Estimates, from a fitted model

Table. ML-estimated formation enthalpy [eV/atom].
ThCu5: -0.15
Y5Pa3O15: -4.0
PuTe2: -1.2
cubic Y2.76Th0.24Fe5O12 (space group Ia-3d): -2.6
Rb2US4: -1.6
UTl2: -0.05
K4UO5: -2.5
U2GeRb4O10: -2.7
ThHfBr2 (space group Fm-3m): -1.4
Th3In2N6: -1.2
PuC2: -0.21
NpP3: -0.79
AmP2: -1.1
ThTe2: -1.4
monoclinic SrThTe4 (space group C2/m): -1.4
Np5Ru3: -0.21
Pu2Rh: -0.47
Y2.9Th0.1Fe5O12: -2.6
Pa3Cl7: -2.0
Th6Al23: -0.37
Ca2UTeO8: -2.8
Cs2PoIrO5: -1.4
PuCl4O12: -0.60
LuAm2Be13Pt6: -0.65
HfU2: -0.08
Ba3UO6: -3.3
monoclinic plutonium tetrabromide (PuBr4) (space group C2/m): -1.7
UV2: -0.01
NiPuO3: -2.6
URh2O6: -2.0
Np2S5: -1.5